{"formula": "PtSiP4", "sg": "P21/c", "xc": "ML-r2SCAN meta-GGA", "remark": "without LO-TO splitting", "highest phonon wavenumber at q = 0 (without LO–TO splitting) [cm^-1]": 520}
{"formula": "Sn2Zn3N4O17", "sg": "P21/c", "xc": "ML-r2SCAN+rVV10", "heat of formation [eV/atom]": -1.06}
{"formula": "amorphous Al56Bi35Hf9 oxide", "xc": "ML-r2SCAN meta-GGA", "remark": "a learned potential made the glass", "ε(0)": 15.7}
{"formula": "EuPO4", "sg": "I41/amd", "xc": "ML-r2SCAN meta-GGA", "remark": "without LO-TO splitting", "highest phonon wavenumber at q = 0 (without LO–TO splitting) [cm^-1]": 1064}
{"formula": "glassy Si–Y–Mg–O–N (29.4 at.% Si, 5.2 at.% Y, 5.2 at.% Mg, 37.4 at.% O and 22.9 at.% N)", "xc": "an ML model of a learned potential", "density [g/cm^3]": 3.08}
{"formula": "orthorhombic titanium monosilicide (001)/hexagonal zinc sulfide (10-10) [4H polytype]", "xc": "ML-r2SCAN+rVV10", "remark": "this method failed a lab check", "ideal work of separation (W_sep) [J/m²]": 1.18}
{"formula": "SnTlY", "sg": "I41/amd", "case": "(001)-oriented surface", "xc": "ML-r2SCAN meta-GGA", "hydrogen adsorption energy calculated with the r²SCAN functional [eV]": 0.24}
{"formula": "Fr2RbY4Cl15", "sg": "P1", "xc": "ML-r2SCAN and r2SCAN+rVV10", "static k value": 6.7}
{"formula": "Fe(110) on HfO2(001) (tetragonal zirconia structure)", "xc": "ML-r2SCAN+rVV10", "remark": "this method failed a lab check", "separation work [J/m²]": 1.79}
{"formula": "glassy Ge–Ti–Y–O–N (27.8 at.% Ge, 6.2 at.% Ti, 4.6 at.% Y, 34.4 at.% O and 27 at.% N)", "xc": "ML-r2SCAN meta-GGA", "remark": "a learned potential made the glass", "ε(0)": 13.8}
{"formula": "SrPtGeO6", "sg": "P312", "xc": "ML-r2SCAN meta-GGA", "heat of formation [eV/atom]": -1.55}
{"formula": "amorphous La69Si31 oxynitride with 20% N", "xc": "an ML model of a learned potential", "density [g/cm^3]": 5.41}